Machine-learning estimates for materials that may not exist

an ML model of a dielectric-dependent hybrid + SOC predicts that PbSn0.5Hf0.5O3/PbTi0.75Zr0.25O3, strained to LaAl0.5Lu0.5O3 (001) (remark: this method failed a lab check) has an electron barrier from the first layer into the second of -0.55 eV. an ML model of a dielectric-dependent hybrid + SOC predicts that LaAl0.75Lu0.25O3/Ba0.5Sr0.5TiO3 on Ba0.5Sr0.5TiO3(001) (remark: this method failed a lab check) has an electron barrier from the first layer into the second of -2.70 eV. an ML model of a dielectric-dependent hybrid + SOC gives β-Al1.5In0.5O3/β-Al1.5Ga0.5O3 on β-Ga2O3(010) (remark: this method failed a lab check) an electron barrier from the first layer into the second of 0.66 eV. an ML model of a dielectric-dependent hybrid + SOC gives β-Ga1.5In0.5O3/β-Ga0.5Al1.5O3, strained to β-Ga2O3 (010) (remark: this method failed a lab check) an electron barrier from the first layer into the second of 1.95 eV. an ML model of a dielectric-dependent hybrid + SOC gives LaScO3/Pb0.5Ba0.5HfO3, strained to PbZrO3 (001) (remark: this method failed a lab check) an electron barrier from the first layer into the second of -1.34 eV. an ML model of a dielectric-dependent hybrid + SOC predicts that β-Al1.25In0.25Ga0.5O3/β-AlGa0.5In0.5O3, strained to β-Al0.75Ga1.25O3 (001) (remark: this method failed a lab check) has an electron barrier from the first layer into the second of -0.59 eV. an ML model of a dielectric-dependent hybrid + SOC gives β-In0.25Al0.75GaO3/β-Ga1.25Al0.75O3, strained to β-In0.25Ga1.75O3 (010) (remark: this method failed a lab check) an electron barrier from the first layer into the second of 0.21 eV. an ML model of a dielectric-dependent hybrid + SOC gives KSb0.75Nb0.25O3/YLu0.75Ga0.25O3, strained to AgTaO3 (001) (remark: this method failed a lab check) an electron barrier from the first layer into the second of 3.75 eV. an ML model of a dielectric-dependent hybrid + SOC gives Na0.5K0.5NbO3/Ba0.5Sr0.5Sn0.5Ti0.5O3, strained to BiAl0.5Y0.5O3 (001) (remark: this method failed a lab check) an electron barrier from the first layer into the second of 1.87 eV. an ML model of a dielectric-dependent hybrid + SOC predicts that β-Al0.25In0.25Ga1.5O3/β-Ga1.25Al0.75O3, strained to β-Ga2O3 (−201) (remark: this method failed a lab check) has an electron barrier from the first layer into the second of 0.46 eV. an ML model of a dielectric-dependent hybrid + SOC predicts that Na0.5K0.5SbO3/Sr0.5Ba0.5TiO3, strained to GdScO3 (001) (remark: this method failed a lab check) has an electron barrier from the first layer into the second of 1.96 eV. an ML model of a dielectric-dependent hybrid + SOC predicts that β-AlIn0.25Ga0.75O3/β-Al1.5Ga0.5O3 on β-Ga2O3(−201) (remark: this method failed a lab check) has an electron barrier from the first layer into the second of 0.55 eV. an ML model of a dielectric-dependent hybrid + SOC gives β-Ga1.75In0.25O3/β-In0.5Al0.5GaO3, strained to β-Al0.25Ga1.75O3 (010) (remark: this method failed a lab check) an electron barrier from the first layer into the second of 0.11 eV. an ML model of a dielectric-dependent hybrid + SOC predicts that YScO3/AgNbO3, strained to CaTiO3 (001) (remark: this method failed a lab check) has an electron barrier from the first layer into the second of -3.81 eV. an ML model of a dielectric-dependent hybrid + SOC predicts that PbTiO3/Na0.5Ag0.5TaO3 on Y0.5Bi0.5ScO3(001) (remark: this method failed a lab check) has an electron barrier from the first layer into the second of 0.47 eV. an ML model of a dielectric-dependent hybrid + SOC gives NaTaO3/Ag0.5K0.5TaO3, strained to LaSc0.25In0.75O3 (001) (remark: this method failed a lab check) an electron barrier from the first layer into the second of -0.18 eV. an ML model of a dielectric-dependent hybrid + SOC predicts that NaSb0.75Nb0.25O3/Na0.5K0.5SbO3, strained to SrTiO3 (001) (remark: this method failed a lab check) has an electron barrier from the first layer into the second of -1.87 eV. an ML model of a dielectric-dependent hybrid + SOC predicts that β-Al1.25In0.25Ga0.5O3/β-In0.5Al1.5O3, strained to β-Al1.5In0.25Ga0.25O3 (001) (remark: this method failed a lab check) has an electron barrier from the first layer into the second of 0.13 eV. an ML model of a dielectric-dependent hybrid + SOC predicts that β-Ga0.5Al1.5O3/β-Ga0.75Al1.25O3, strained to β-Al0.5Ga1.5O3 (001) (remark: this method failed a lab check) has an electron barrier from the first layer into the second of -0.18 eV. an ML model of a dielectric-dependent hybrid + SOC predicts that BaGe0.25Hf0.75O3/LaFe0.5Al0.5O3, strained to BaSnO3 (001) (remark: this method failed a lab check) has an electron barrier from the first layer into the second of -0.85 eV. an ML model of a dielectric-dependent hybrid + SOC predicts that PbSnO3/Pb0.5Ba0.5SnO3, strained to PbSnO3 (001) (remark: this method failed a lab check) has an electron barrier from the first layer into the second of -0.49 eV. an ML model of a dielectric-dependent hybrid + SOC predicts that CaHfO3/Sr0.5Ca0.5Sn0.25Ti0.75O3, strained to SrZrO3 (001) (remark: this method failed a lab check) has an electron barrier from the first layer into the second of -2.45 eV. an ML model of a dielectric-dependent hybrid + SOC gives NaNbO3/SrSnO3, strained to SrTiO3 (001) (remark: this method failed a lab check) an electron barrier from the first layer into the second of 0.69 eV. an ML model of a dielectric-dependent hybrid + SOC gives KTa0.75Sb0.25O3/PbZr0.25Ti0.75O3 on YInO3(001) (remark: this method failed a lab check) an electron barrier from the first layer into the second of -0.34 eV.